Estimates, from a fitted model

GeW$_3$ (Pm-3n, #223) (ML-estimated enthalpy of formation ΔH_f: -0.07 eV/at.)